ML-r²SCAN gives Ce2Cu2O2TeSe in P4mm an estimated energy gap of 0.42 eV. ML-HSE06 gives tetragonal TeBi2 in I4122, #98 an estimated energy gap of 0.00 eV. ML-r2SCAN+rVV10 predicts that monoclinic ZnBaSb3Br3O5 in P21/m, #11 has an effective mass of a hole (m*h) of 2.20 m0. ML-r²SCAN predicts that tetragonal AuRh2Y3 in P4/mmm, #123 has an enthalpy of formation of -0.88 eV atom⁻¹. ML-r²SCAN predicts that Co3Sc2TaSb6 in C2/m has an enthalpy of formation of -0.34 eV atom⁻¹. ML-r2SCAN+D3 predicts that non-crystalline Si0.14As0.13Sb0.32Se0.41 (remark: a learned potential made the glass) has an E_form of -0.14 eV atom⁻¹. ML-HSE06 + spin-orbit coupling predicts that the interface of GaAs with In0.8125Al0.1875As0.875Sb0.125, coherently strained to (001)-oriented InP (remark: this method failed a lab check) has an Ev(first layer) - Ev(second layer) of -0.02 eV. ML-HSE06 gives monoclinic SnGaCa2P in P21/m, #11 an estimated energy gap of 0.14 eV. ML-r2SCAN+U predicts that orthorhombic Mn4Cu3O12 in Immm, #71 has an unscreened plasma frequency of 1.14 eV. ML-r²SCAN gives the (10-11) surface of Mg6V2O9 in R-3 an E_vac − E_VBM of 2.97 eV. ML-r2SCAN with HSE06 band edges predicts that F on O's site in CdV2O6 in C2/m (remark: further charges may be stable) has a trap level Et − Ev (+/0) of 2.24 eV. an ML model of a dielectric-dependent hybrid + spin-orbit coupling gives Sr0.5Pb0.5HfO3/Ba0.5Pb0.5Hf0.5Ti0.5O3 on PbSnO3(001) (remark: this method failed a lab check) an Ec(second layer) - Ec(first layer) of -0.93 eV. ML-r2SCAN+rVV10 predicts that ferroelectric orthorhombic HfO2(100) deposited on Ca3VN3(100), fit 2 (remark: this method failed a lab check) has an ideal work of separation of 1.39 J/m2. ML-r2SCAN with HSE06 band edges gives a tin-on-gallium substitution in hexagonal GaSr3N3 in P63/m, #176 (in the growth environment that most promotes this defect) (remark: further charges may be stable) a defect formation energy at mid-gap of 0.47 eV. ML-r²SCAN predicts that monoclinic Au6Pt2Sc in C2/m, #12 has an unscreened plasma frequency of 4.95 eV. ML-r²SCAN gives cubic Mg2Ba18Si7S3O31 in Fm-3m, #225 (remark: without LO-TO splitting) a highest phonon wavenumber at q = 0 (without LO–TO splitting) of 944 cm-1. ML-r²SCAN gives orthorhombic Ti3CS in Cmcm, #63 a bulk modulus K of 175 GPa. ML-r2SCAN+rVV10 gives Ba2PtBN in P4/mmm a bulk modulus K of 67 GPa. ML-r2SCAN+rVV10 gives the Nb2CS2–1L ZrNCl interface an unrelaxed work of adhesion of 0.25 J/m2. ML-r²SCAN gives cubic ordered Pt3Zn0.5Mg0.5 in Fm-3m, #225 a modulus of rigidity (G) of 80 GPa. ML-r2SCAN+rVV10 gives a monoclinic C6H6Br2FeAs2S2(001) slab in C2/c, #15 (from the bulk band edges) an E_vac − E_VBM of 4.25 eV. ML-r²SCAN gives rhombohedral Ga2CuMg3Hf2 in R-3, #148 a bulk modulus K of 84 GPa. ML-r²SCAN predicts that an IrGe contact to AlP(110) has an energy per unit interface area of 0.88 J/m2. ML-r²SCAN gives non-crystalline Si0.68Sc0.32O1.84 (remark: a learned potential made the glass) an E_form of -3.12 eV atom⁻¹. ML-r²SCAN gives orthorhombic Sr3LiP2H in Pnma, #62 a clamped-ion dielectric permittivity ε(∞) of 6.42. ML-r2SCAN+rVV10 with HSE06 band edges predicts that the BaNiO3(10-10)/MgAl2C2(0001) interface has an Ev(film) - Ev(substrate) of -2.59 eV. ML-HSE06 gives monoclinic Mg2CaB2O6 in C2/m, #12 a clamped-ion dielectric permittivity ε(∞) of 2.75. ML-HSE06 predicts that an oxygen interstitial in rhombohedral WSr3O6 in R-3, #148 (remark: further charges may be stable) has a trap level Et − Ev (+/0) of 1.35 eV. ML-HSE06 predicts that rhombohedral Ag2SrSiTe4 in R3m, #160 has an estimated energy gap of 0.23 eV. ML-HSE06 gives triclinic GaCuKSb2O8 in P1, #1 an estimated energy gap of 3.39 eV. ML-r²SCAN gives an amorphous SiO2–HfO2 dielectric stack incorporating a layer of Ga–Ba–O with cation fractions of 75% Ga and 25% Ba (remark: a learned potential made the glass; this method failed a lab check; the HfO2 is largely crystalline) a threshold voltage shift of -0.409 V. ML-r2SCAN+rVV10 with HSE06 band edges gives a lithium-on-magnesium substitution in orthorhombic BiMgBa2As in Cmc21, #36 (remark: further charges may be stable) a trap level Et − Ev (0/-) of 0.01 eV.